Machine-learning estimates, not calculations

P42/mnm IrO2(100) on Pm-3m NdHg(110) by ML-r²SCAN+rVV10 → work of separation 4.32 J/m^2
nickel ditelluride (0001)/praseodymium hexaboride (111) by ML-r²SCAN+rVV10 → work of separation 0.7 J/m^2
Pm-3m MgAg(111) on P-3m1 CaZn2As2(10-11) by ML-r²SCAN+rVV10 (remark: this method failed a lab check: work of separation) → work of separation 1.14 J/m^2
P4/mmm FePt(001) on P-421m BaS3(001) by ML-r²SCAN+rVV10 (remark: this method failed a lab check: work of separation) → work of separation 2.87 J/m^2
aluminum phosphide (111)A/gallium germanium telluride (0001) by ML-r²SCAN+rVV10 → work of separation 0.43 J/m^2
AgMg(110)/monazite-structured lanthanum phosphate (001) interface by ML-r²SCAN+rVV10 (remark: this method failed a lab check: a work of adhesion's change between two substrates) → work of separation 0.76 J/m^2
tantalum disulfide (0001)/magnesium orthogermanate (111) by ML-r²SCAN+rVV10 (remark: this method failed a lab check: work of separation) → work of separation 0.71 J/m^2
hafnium monosilicide (210)/yttrium dititanate (100) by ML-r²SCAN+rVV10 (remark: this method failed a lab check: work of separation) → work of separation 1.18 J/m^2
thorium disulfide (011)/Sr$_2$SnS$_4$(010) by ML-r²SCAN+rVV10 → work of separation 0.87 J/m^2
SrTl(110)/ScAlN$_2$(010) [wurtzite (10-10)] by ML-r²SCAN+rVV10 (remark: this method failed a lab check: work of separation) → work of separation 1.39 J/m^2
I-4 Cu2ZnSnS4(001) on Fd-3m MgSc2S4(100) by ML-r²SCAN+rVV10 → work of separation 1.27 J/m^2
molybdenum phosphide (10$\bar{1}$0)/hafnium triselenide (001) by ML-r²SCAN+rVV10 (remark: this method failed a lab check: work of separation) → work of separation 0.47 J/m^2
copper(100)/iridium oxide (100) by ML-r²SCAN+rVV10 → work of separation 2.57 J/m^2
Ru$_5$Si$_3$(110)/BST50(100) [perovskite (110)] by ML-r²SCAN+rVV10 (remark: this method failed a lab check: work of separation) → work of separation 1.73 J/m^2
P63/mcm Nb5N6(10-10) on P-6m2 WC(10-10) by ML-r²SCAN+rVV10 → work of separation 3.73 J/m^2
barium magnesium niobate (11$\bar{2}$0)/magnesium bismuthate (110) by ML-r²SCAN+rVV10 → work of separation 1.78 J/m^2
thorium silicate (100)/gallium arsenide (110) by ML-r²SCAN+rVV10 → work of separation 0.53 J/m^2
Co$_2$MnAl(111)/gallium phosphide (110) by ML-r²SCAN+rVV10 (remark: this method failed a lab check: work of separation) → work of separation 2.89 J/m^2
P-3m1 Sc2C(0001) on Fd-3m YNi2(110) by ML-r²SCAN+rVV10 → work of separation 3.01 J/m^2
SrSn(111)/nickel(110) by ML-r²SCAN+rVV10 → work of separation 2.51 J/m^2
Nb$_2$AlC(0001)/Ti$_3$InN(111) by ML-r²SCAN+rVV10 → work of separation 5.21 J/m^2
YIr$_2$(111)/Hf$_5$Si$_3$(0001) by ML-r²SCAN+rVV10 → work of separation 4.78 J/m^2
P63/mmc Tb(10-11) on Im-3m V(100) by ML-r²SCAN+rVV10 → work of separation 2.9 J/m^2
P-31c Ti3O(10-10) on I4/mmm In(001) by ML-r²SCAN+rVV10 → work of separation 2.45 J/m^2